Crystal; Functional; Remark; Schottky barrier height for electrons [eV]
1L-WSSe (Se side down) in contact with PdBi2; ML-r2SCAN+rVV10 with HSE06 band edges; this method failed a lab check; 0.7
monolayer WSe2 on TiN(100); ML-r2SCAN+rVV10 with HSE06 band edges; this method failed a lab check; 0.2